Surrogate-model predictions

zincblende InP in F-43m, As–Ca complex (As_In–Ca_In); estimated HSE06 hybrid DFT (remark: shallow levels aren't counted); (+1/0) CTL above the VBM 0.88 eV
wurtzite GaN in P63mc, Mo on Ga's site next to a vacancy of N; estimated HSE06 hybrid DFT (remark: shallow levels aren't counted); (+2/+1) CTL above the VBM 1.66 eV
bixbyite In2O3 in Ia-3, S–vacancy complex (S_O–V_In); ML-HSE06 hybrid DFT (remark: shallow levels aren't counted); (+3/+2) CTL above the VBM 1.68 eV
wurtzite AlN in P6_3mc, As–vacancy complex (As_N–V_Al); surrogate HSE06 hybrid DFT (remark: shallow levels aren't counted); (0/-1) CTL above the VBM 2.66 eV
rhombohedral perovskite LaAlO3, Fe–Cu complex (Fe_La–Cu_i); surrogate HSE06 hybrid DFT (remark: shallow levels aren't counted); (+3/+2) CTL above the VBM 0.48 eV
diamond (C), N–O complex (N_i–O_i); surrogate HSE06 hybrid DFT (remark: shallow levels aren't counted); (+1/0) CTL above the VBM 1.83 eV
zinc-blende ZnS in F-43m, F on S's site next to F on S's site; surrogate HSE06 hybrid DFT (remark: shallow levels aren't counted); (+2/0) CTL above the VBM 2.14 eV
C-type Y2O3, Ga–Si complex (Ga_Y–Si_Y); ML-HSE06 hybrid DFT (remark: shallow levels aren't counted); (-2/-3) CTL above the VBM 5.2 eV
baddeleyite-type HfO2, complex of a Ni atom occupying a Hf lattice site and interstitial vanadium; ML-predicted HSE06 hybrid DFT (remark: shallow levels aren't counted); (-1/-2) CTL above the VBM 4.41 eV
tetragonal GeO2, Cu–H complex (Cu_i–H_i); ML-HSE06 hybrid DFT (remark: shallow levels aren't counted); (+3/+2) CTL above the VBM 1.34 eV
monoclinic ordered Hf0.5Zr0.5O2 in Pc, Al–vacancy complex (Al_Zr–V_O), atomically ordered alloy; surrogate HSE06 hybrid DFT (remark: shallow levels aren't counted); (-1/-3) CTL above the VBM 5.4 eV
alpha-Al2O3 in R-3c, Y on Al's site next to interstitial Be; estimated HSE06 hybrid DFT (remark: shallow levels aren't counted); (0/-1) CTL above the VBM 8.03 eV
h-BN, N–Ta complex (N_B–Ta_B); surrogate HSE06 hybrid DFT (remark: shallow levels aren't counted); (+1/0) CTL above the VBM 2.85 eV
cubic BAs, C–K complex (C_B–K_B); surrogate HSE06 hybrid DFT (remark: shallow levels aren't counted); (+1/0) CTL above the VBM 0.56 eV
4H-SiC in P6_3mc, Ca–Ge complex (Ca_Si–Ge_C); ML-HSE06 hybrid DFT (remark: shallow levels aren't counted); (0/-1) CTL above the VBM 1.38 eV
zincblende GaP, vacancy–Li complex (V_P–Li_i); surrogate HSE06 hybrid DFT (remark: shallow levels aren't counted); (+2/0) CTL above the VBM 0.78 eV
wurtzite BeO, sulfur incorporated on the oxygen sublattice adjacent to silver incorporated on the beryllium sublattice; surrogate HSE06 hybrid DFT (remark: shallow levels aren't counted); (+2/+1) CTL above the VBM 0.92 eV
MgO in Fm-3m, interstitial Cr next to interstitial Mn; surrogate HSE06 hybrid DFT (remark: shallow levels aren't counted); (+3/+2) CTL above the VBM 2.7 eV
zincite (ZnO), As–Zn complex (As_O–Zn_i); ML-predicted HSE06 hybrid DFT (remark: shallow levels aren't counted); (+3/+2) CTL above the VBM 0.02 eV
beta-Si3N4 in P6_3/m, Ca–Fe complex (Ca_Si–Fe_i); estimated HSE06 hybrid DFT (remark: shallow levels aren't counted); (-1/-2) CTL above the VBM 4.52 eV
Si-I, Hf–Te complex (Hf_Si–Te_Si); ML-HSE06 hybrid DFT (remark: shallow levels aren't counted); (+2/+1) CTL above the VBM 0.69 eV
monoclinic ZrO2, Sn–vacancy complex (Sn_Zr–V_Zr); ML-HSE06 hybrid DFT (remark: shallow levels aren't counted); (-1/-2) CTL above the VBM 2 eV
C-type Sc2O3, N–Ti complex (N_O–Ti_Sc); ML-predicted HSE06 hybrid DFT (remark: shallow levels aren't counted); (+3/+2) CTL above the VBM 1.47 eV
A-type La2O3, Al–Ni complex (Al_La–Ni_La); estimated HSE06 hybrid DFT (remark: shallow levels aren't counted); (+2/+1) CTL above the VBM 0.67 eV
ceria (CeO2) in Fm-3m, no. 225, defect pair of a Cl atom occupying an O lattice site and a Cu atom occupying a Ce lattice site; ML-predicted HSE06 hybrid DFT (remark: shallow levels aren't counted); (-1/-2) CTL above the VBM 1.92 eV
alpha-quartz SiO2, Zn–K complex (Zn_Si–K_i); estimated HSE06 hybrid DFT (remark: shallow levels aren't counted); (+1/0) CTL above the VBM 1.08 eV
antiferrodistortive SrTiO3, Cd–Mn complex (Cd_Ti–Mn_Sr); ML-HSE06 hybrid DFT (remark: shallow levels aren't counted); (-1/-2) CTL above the VBM 1.31 eV
beta-Ga2O3 in C2/m, Mg–F complex (Mg_Ga–F_i); ML-HSE06 hybrid DFT (remark: shallow levels aren't counted); (+1/0) CTL above the VBM 0.49 eV
molybdenite (MoS2) in P6_3/mmc, Ga–P complex (Ga_Mo–P_S); estimated HSE06 hybrid DFT (remark: shallow levels aren't counted); (-2/-3) CTL above the VBM 1.08 eV
zinc-blende SiGe in F-43m, As on Si's site next to interstitial Li, an ordered alloy; ML-predicted HSE06 hybrid DFT (remark: shallow levels aren't counted); (+2/0) CTL above the VBM 0.84 eV
diamond-cubic Ge in Fd-3m, Mo on Ge's site next to interstitial H; surrogate HSE06 hybrid DFT (remark: shallow levels aren't counted); (+1/-1) CTL above the VBM 0.66 eV
tetragonal HfSiO4 in I4_1/amd, Sc–vacancy complex (Sc_Si–V_Si); ML-HSE06 hybrid DFT (remark: shallow levels aren't counted); (+1/0) CTL above the VBM 0.82 eV